Surrogate-model predictions

formula & method & remark & ideal work of separation [J/m^2] \\
\hline
Fm-3m Co2MnSi(111) on Pm-3m NiAl(110) & surrogate r²SCAN+rVV10 & - & 3.35 \\
I4/mcm Ta5Ge3(110) on I4/mmm MoSi2(101) & surrogate r²SCAN+rVV10 & - & 3.97 \\
HfRu(110) with a Hf$_2$Si(211) overlayer & surrogate r²SCAN+rVV10 & - & 4.18 \\
AgBr(110) with a PtTe$_2$(0001) overlayer & surrogate r²SCAN+rVV10 & this method failed a lab check: work of separation & 0.43 \\
Ag$_3$Sn(001) with a Bi(0001) overlayer & surrogate r²SCAN+rVV10 & - & 0.66 \\
Ti$_2$GaN(0001) with a MnSb(10$\bar{1}$1) overlayer & surrogate r²SCAN+rVV10 & - & 3.46 \\
Pm-3m LuMg(111) on F-43m TmNiSb(110) & surrogate r²SCAN+rVV10 & this method failed a lab check: work of separation & 2.32 \\
PdCoO$_2$(0001) with a TiAl(101) overlayer & surrogate r²SCAN+rVV10 & - & 6.16 \\
BaS(100) with a TiO$_2$(100) (P4$_2$/mnm) overlayer & surrogate r²SCAN+rVV10 & - & 0.64 \\
NdPt$_2$(110) with a ScB$_2$(10$\bar{1}$1) overlayer & surrogate r²SCAN+rVV10 & - & 3.18 \\
NiGe(101) with a CuAu(110) overlayer & surrogate r²SCAN+rVV10 & - & 2.7 \\
cubic La$_2$O$_3$(110) with a HfGe$_2$(021) overlayer & surrogate r²SCAN+rVV10 & this method failed a lab check: work of separation & 1.02 \\